Surrogate-model predictions

According to ML-estimated HSE06, S on C's site next to interstitial Co in cubic diamond (C) (remark: shallow levels aren't counted) has a ε(0/-1) above the valence band maximum of 4.39 eV.
According to ML-estimated HSE06, arsenic on the silicon site paired with a palladium atom occupying a silicon site in diamond cubic Si [Fd-3m] has a binding energy associated with As_Si(+1) + Pd_Si(0) → As_Si–Pd_Si(+1) of 0.46 eV.
According to ML-HSE06, a single Cd atom replacing Ga and Mo occupying one Ga site on neighbouring sites in zinc-blende GaAs (remark: shallow levels aren't counted) has a +1/0 ionization level above the VBM of 0.48 eV.
According to ML-estimated HSE06, one Mn atom in an interstitial position as a nearest neighbour of Na substituting for La in hexagonal La2O3 [P-3m1] has an energy gain upon Na_La(-2) + Mn_i(+1) → Na_La–Mn_i(-1) of 0.84 eV.
According to ML-predicted HSE06, substitutional P on the Si site as a nearest neighbour of H at an interstitial site in α-quartz SiO2 (remark: shallow levels aren't counted) has a location of ε(0/-2) above the valence band edge of 7.21 eV.
According to surrogate HSE06, Fe_i with charge +2 in HfO2 (monoclinic) has an activation energy for migration of 3.29 eV.
At the ML-HSE06 level, a Be_i interstitial paired with a Mn atom at an interstitial site in wurtzite GaN shows a fixed-charge binding energy for Be_i(+2) + Mn_i(0) + 2 e⁻ → Be_i–Mn_i(0) of 0.92 eV.
At the estimated HSE06 level, diffusing Cd interstitials, q = 0 in Si2N2O (orthorhombic) shows a diffusion barrier of 0.59 eV.
According to ML-estimated HSE06, Ga occupying one Zr site with La substituting for Zr as its nearest neighbour in HfZrO4 [Pc] (an ordered alloy) (remark: shallow levels aren't counted) has a thermodynamic 0/-2 level above the valence band of 1.29 eV.
According to ML-HSE06, interstitial Ni as a nearest neighbour of Hf at a site normally held by Al in wurtzite AlN [P63mc] has a binding energy of the complex formed via Hf_Al(+1) + Ni_i(+1) → Hf_Al–Ni_i(+2) of -0.45 eV.
According to ML-predicted HSE06, a nearest-neighbor pair of phosphorus at an oxygen site and fluorine replacing an oxygen atom in bixbyite Sc2O3 (remark: shallow levels aren't counted) has a (+4/+2) level measured from the valence band maximum of 2.13 eV.
According to surrogate HSE06, the K_Al-Zr_Al pair in alpha-Al2O3 (remark: shallow levels aren't counted) has a E(+3/+2) − E_VBM of 0.08 eV.
According to estimated HSE06, Se on the Si sublattice next to interstitial C in 4H-SiC (remark: shallow levels aren't counted) has a ε(+2/+1) − E_V of 0.65 eV.
According to ML-HSE06, one Re atom in place of a host Ga atom and Se on the O sublattice side by side in β-Ga2O3 has a neutral-state association energy of 0.22 eV.
At the surrogate HSE06 level, Y on Mg's site next to interstitial C in rock-salt MgO shows an equilibrium binding energy at the conduction band's bottom of 1.57 eV.
At the ML-HSE06 level, nitrogen on the oxygen site paired with phosphorus substituting for oxygen in quartz-type GeO2 (remark: shallow levels aren't counted) shows a +2/+1 ionization level above the VBM of 2.12 eV.
At the ML-estimated HSE06 level, the Hf_Zn-Li_Zn complex in wurtzite ZnO shows a binding energy for all-neutral constituents of 3.51 eV.
At the surrogate HSE06 level, Ba at a site normally held by Zr in the first coordination shell of substitutional Ga on the Zr site in monoclinic ZrO2 (remark: shallow levels aren't counted) shows a 0/-1 transition level relative to the CBM (downward) of 4.37 eV.
At the ML-HSE06 level, a Li atom at an interstitial site beside an Ag atom occupying a Mo site in molybdenite (MoS2) [P63/mmc] (remark: shallow levels aren't counted) shows a transition level below conduction band (-1/-2) of 0.53 eV.
At the estimated HSE06 level, interstitial Pd with charge 0 in SnO2 [P42/mnm] (rutile) shows a migration barrier of 0.39 eV.
According to ML-HSE06, W migration by the interstitial mechanism in TiO2 [P42/mnm] (rutile, charge +4) has a migration energy of 1.78 eV.
At the ML-estimated HSE06 level, interstitial Pt in the +2 charge state in InP (zinc-blende) shows a migration barrier of 1.14 eV.
According to surrogate HSE06, Na occupying one In site next to the In monovacancy in bixbyite In2O3 has a binding energy for E_F pinned at the conduction band's bottom of -0.85 eV.
According to ML-HSE06, the Te-on-O substitution and the Fe_Sn substitutional defect side by side in α-SnO has a binding energy of the complex formed via Fe_Sn(0) + Te_O(0) → Fe_Sn–Te_O(0) of 0.28 eV.
At the ML-estimated HSE06 level, interstitially diffusing Ta carrying total charge +4 in HfSiO4 (zircon-type) shows a migration barrier of 0.89 eV.
According to ML-predicted HSE06, silver substituting for silicon next to boron on the silicon site in SiGe, ordered as zinc blende (the real alloy is random) has a binding energy (positive if they attract) (between neutral defects) of 0.42 eV.
According to surrogate r2SCAN, the +1 state of mobile interstitial In in ZnSe (zinc-blende) has a kinetic barrier to long-range diffusion of 0.92 eV.
At the ML-predicted HSE06 level, C on N's site next to Mg on B's site in zinc-blende BN shows a binding energy of the neutral pair of 1.14 eV.
According to ML-estimated HSE06, Fe at an interstitial site and Ta substituting for Al on neighbouring sites in rhombohedral LaAlO3 [R-3c] (remark: shallow levels aren't counted) has a ε(+1/0) referenced to the valence band edge of 4.76 eV.
According to surrogate r2SCAN, Ag_Ni + V_Ni complex in fluorite-type NiSi2 has a migration barrier of 3.71 eV.
According to estimated HSE06, a nearest-neighbor pair of a Ti_Ga substitution and substitutional Re on the Ga sublattice in zinc-blende GaP (remark: shallow levels aren't counted) has a thermodynamic charge transition level (0/-1) from the valence band of 1.75 eV.
According to ML-predicted HSE06, Ca on W's site next to Nb on W's site in bulk 2H-WSe2 has a Fermi-level-dependent binding energy at mid-gap of -0.25 eV.